| Compound | Functional | Remark | Conduction-band offset (second layer minus the first layer) [eV] |
|---|---|---|---|
| ZnSe–MgSe0.1875S0.8125 heterointerface on a (110) In0.4375Al0.5625As0.75P0.25 substrate | ML-HSE06 + spin-orbit coupling | this method failed a lab check | 0.67 |
| AlSb0.25As0.75–In0.125Al0.25Ga0.625As heterointerface on a (001) AlSb substrate | ML-HSE06 + spin-orbit coupling | this method failed a lab check | -0.45 |
| Al0.1875In0.8125P–Al0.5In0.5As heterointerface on a (001) InAs substrate | ML-HSE06 + spin-orbit coupling | this method failed a lab check | -0.04 |
| Al0.125Ga0.875As0.5625Sb0.4375–Ge0.8125Si0.1875 heterointerface on a (001) Si0.90625Ge0.09375 substrate | ML-HSE06 + spin-orbit coupling | this method failed a lab check | -0.08 |
| Cd0.875Zn0.125Te–Zn0.9375Hg0.0625Te heterointerface on a (001) CdTe substrate | ML-HSE06 + spin-orbit coupling | this method failed a lab check | 0.23 |
| In0.5625Al0.125Ga0.3125P–Cd0.9375Mg0.0625S0.3125Se0.6875 heterointerface on a (001) GaP substrate | ML-HSE06 + spin-orbit coupling | this method failed a lab check | -0.77 |
| CdSe/In0.5Al0.5As on Zn0.6875Cd0.3125Se(001) | ML-HSE06 + spin-orbit coupling | this method failed a lab check | 0.72 |
| CdS0.5Se0.5/Al0.3125Ga0.6875As0.8125Sb0.1875 on GaAs(001) | ML-HSE06 + spin-orbit coupling | this method failed a lab check | 0.94 |